Learned estimates of DFT results for known or invented materials

Q: What does ML-r2SCAN+rVV10 with HSE06 band edges give for monolayer WSSe (Se side down) in contact with Ru(0001) (remark: this method failed a lab check)?
A: The electron barrier height is 0.98 eV.